ML-r²SCAN with spin–orbit coupling predicts that BaAu₂F₁₂ (space group P1) has a valence-band spin-splitting constant of 0.1070 eV Å.
ML-r²SCAN with spin–orbit coupling gives CaGe₃Te₄ (space group Pm) a valence-band spin-splitting constant of 0.7804 eV Å.
ML-r²SCAN with spin–orbit coupling gives C2H6ClBiO4S2 (space group P21/c) a valence-band spin-splitting constant of 0.0000 eV Å.
ML-r²SCAN with spin–orbit coupling predicts that La₂AgS₄ (space group P2₁/c) has a valence-band spin-splitting constant of 0.0000 eV Å.
ML-r²SCAN with spin–orbit coupling gives Tl₃Cd₃SbAs₂S₉ (space group P2₁/c) a valence-band spin-splitting constant of 0.0000 eV Å.
ML-r²SCAN with spin–orbit coupling gives C11H16N2O5P (space group P-1) a valence-band spin-splitting constant of 0.0000 eV Å.
ML-r²SCAN with spin–orbit coupling gives RbGeIO₆ (space group C2/m) a valence-band spin-splitting constant of 0.0000 eV Å.
ML-r²SCAN with spin–orbit coupling predicts that Rb₆STe₂ (space group P3̄m1) has a valence-band spin-splitting constant of 0.0000 eV Å.